The following values are all machine-learning estimates of the named functional's results, rather than calculations or measurements. Some random noise has been added.

The value we adopt for the ML-predicted r2SCAN relaxed work of separation of Pt(111) in contact with rutile-type SnO2(110) across an interface containing 3.1e14 atoms/cm² of F (remark: not checked against measurements) is 1.1 J/m².
For the film-substrate work of separation (including relaxation, with the impurity remaining on the surface where it is more stable) for the CuAu(101)/α-MoB-type MoB(112) interface after the addition of 0.17 ML of Mn (remark: this method has passed no lab check, and failed one on pairs that react), the ML-predicted r2SCAN+rVV10 value is 3.3 J/m².
The value we adopt for the ML-predicted r2SCAN+rVV10 relaxed adhesion energy (work per area to split the interface, minimized over which surface keeps the impurity) of an interface holding 5.3e14 O atoms per square centimetre between TiN(001) and Si-ended V3Si(111) (A15 structure) (remark: this method has passed no lab check, and failed one on pairs that react) is about 1.9 J/m².
Question: For In(101) in contact with Al-ended Ta2AlC(0001) (211 MAX structure) across an interface containing 1.2e15 B atoms per square centimetre (remark: this method has passed no lab check, and failed one on pairs that react), what is the relaxed film-substrate work of separation in ML-predicted r2SCAN+rVV10? Answer: about 0.9 J/m².
In this work, the impurity-modified work of separation for TeO2(101) (paratellurite structure) covered first with 10.4 Mn atoms per square nanometre and then with Cu(111) (remark: not checked against measurements) at the ML-predicted r2SCAN level is 1.18 J/m2.
Method: ML-predicted r2SCAN; property: relaxed work of adhesion; structure: the interface between Ni(001) and Ta-ended TaN(0001) (ε-TaN structure) containing P at a dose of 1.2e15 cm^-2 (remark: not checked against measurements); value: 3.69 J/m².
The value we adopt for the ML-predicted r2SCAN work of separation of an interface holding N at 0.30 monolayer coverage between Co(0001) and β-gallia-type Ga2O3(100) (remark: not checked against measurements) is about 0.3 J/m2.
Entry for Co(0001) on rock salt-type TiC(110) with H at 14.2 atoms per nm² trapped beneath the film (remark: this method has passed no lab check, and failed one on pairs that react): ML-predicted r2SCAN+rVV10 work of separation (relaxed, with the impurity staying on whichever surface gives the lower energy) = 2.8 J/m2.
In this work, the relaxed film-substrate work of separation for Ru(0001) on rhombohedral perovskite-type LaAlO3(10-14) with H at a dose of 7.4e14 cm^-2 between them (remark: not checked against measurements) at the ML-predicted r2SCAN level is 0.71 J/m².
The ML-predicted r2SCAN number for the relaxed work of separation (impurity left on the energetically preferred surface) of the Al(111)/Nb-ended aluminium diboride-type NbB2(0001) interface after the addition of 13.7 atoms/nm² of Cr (remark: not checked against measurements) is 4.2 J/m².
For a system consisting of the interface between Mg(0001) and Hf-ended orthorhombic perovskite-type SrHfO3(101) containing N at 5.3 atoms per nm² (remark: not checked against measurements), the ML-predicted r2SCAN relaxed work of separation is 1.4 J/m2.
The ML-predicted r2SCAN+rVV10 work of separation after relaxation for an overlayer of Co(0001) on rock salt-type TaN(110) with Mg at an areal density of 2.8 nm^-2 at the buried interface (remark: this method has passed no lab check, and failed one on pairs that react) is 3.06 J/m².
If ML-predicted r2SCAN is used for the Pt(111)/MgO(110) (rock salt structure) boundary decorated with N at a dose of 1.1e15 cm^-2 (remark: not checked against measurements), the resulting relaxed adhesion energy (work per area to split the interface, minimized over which surface keeps the impurity) is 0.1 J/m².
For the Sr(111)/Al-ended 211 MAX-type Ti2AlC(0001) junction incorporating P at 12.4 atoms per nm² (remark: this method has passed no lab check, and failed one on pairs that react), the ML-predicted r2SCAN+rVV10 relaxed separation work is 1.38 J/m2.
In this work, the relaxed separation work for an interface holding 9.9 atoms of O per square nanometre between Cu(111) and tugarinovite-type MoO2(-101) (remark: not checked against measurements) at the ML-predicted r2SCAN level is 1.8 J/m².
For an overlayer of CuPd(110) on WO2(100) (tugarinovite structure) with Cl at 2.7 atoms per nm² at the buried interface (remark: not checked against measurements), we find the ML-predicted r2SCAN relaxed separation work (lower of the values for leaving the impurity on the film or on the substrate) to be about 0.3 J/m².
ML-predicted r2SCAN+rVV10 | a film of Cr(110) on rock salt-type VC(110) with N impurities at 9.6e14 cm⁻² at the interface (remark: this method has passed no lab check, and failed one on pairs that react) | film-substrate work of separation (including relaxation, with the impurity remaining on the surface where it is more stable) | 3.2 J/m²
